Estimates for ideal, clean interfaces

When CaCO$_{3}$ (10$\bar{1}$1) on top of CaSnF$_{6}$ (01$\bar{1}$2) is calculated with ML-r2SCAN+rVV10, the work of separation W$_{sep}$ is 0.75 J/m^2.

When P63/mmc AuSn(0001) on Im-3m V(100) is calculated with ML-r2SCAN+rVV10, the work of separation W$_{sep}$ is 3.39 J/m^2.

When UO$_{3}$ (100) on top of ScF$_{3}$ (110) is calculated with ML-r2SCAN+rVV10, the work of separation W$_{sep}$ is 1.15 J/m^2.

We ran ML-r2SCAN+rVV10 on Ni$_{2}$Si (101) on top of BaF$_{2}$ (111) (remark: this method failed a lab check: work of separation) and found that its work of separation W$_{sep}$ is 0.68 J/m^2.

We ran ML-r2SCAN+rVV10 on ErMg (111) on top of NbSb$_{2}$ (10$\bar{1}$) and found that its work of separation W$_{sep}$ is 2.45 J/m^2.

We ran ML-r2SCAN+rVV10 on SrSn (010) on top of Cu$_{3}$Au (111) and found that its work of separation W$_{sep}$ is 1.52 J/m^2.

We ran ML-r2SCAN+rVV10 on Ta$_{5}$N$_{6}$ (0001) on top of V$_{2}$C (010) and found that its work of separation W$_{sep}$ is 3.31 J/m^2.

We ran ML-r2SCAN+rVV10 on Pm-3m Ni3Si(110) on P6222 TaGe2(0001) and found that its work of separation W$_{sep}$ is 4.25 J/m^2.

When La$_{10}$Si$_{8}$O$_{3}$ (10$\bar{1}$0) on top of TaN (10$\bar{1}$0) (P$\bar{6}$2m) is calculated with ML-r2SCAN+rVV10, the work of separation W$_{sep}$ is 2.83 J/m^2.

We ran ML-r2SCAN+rVV10 on Mo$_{2}$N (100) on top of LaOCl (001) (remark: this method failed a lab check: work of separation) and found that its work of separation W$_{sep}$ is 0.7 J/m^2.

We ran ML-r2SCAN+rVV10 on α-W (110) on top of LaLuO$_{3}$ (100) (remark: this method failed a lab check: work of separation) and found that its work of separation W$_{sep}$ is 1.96 J/m^2.

When InTe (111) on top of Ti$_{3}$Al (0001) is calculated with ML-r2SCAN+rVV10, the work of separation W$_{sep}$ is 2.14 J/m^2.

When Pd$_{13}$Te$_{3}$ (100) on top of YSe (100) is calculated with ML-r2SCAN+rVV10, the work of separation W$_{sep}$ is 2.41 J/m^2.

When Ti$_{3}$Al (0001) on top of MgPd (111) is calculated with ML-r2SCAN+rVV10, the work of separation W$_{sep}$ is 3.38 J/m^2.

When TaC (100) on top of KH (100) is calculated with ML-r2SCAN+rVV10 (remark: this method failed a lab check: work of separation), the work of separation W$_{sep}$ is 0.68 J/m^2.

When In$_{2}$Si$_{2}$O$_{7}$ (010) on top of ScVO$_{4}$ (101) is calculated with ML-r2SCAN+rVV10, the work of separation W$_{sep}$ is 1.35 J/m^2.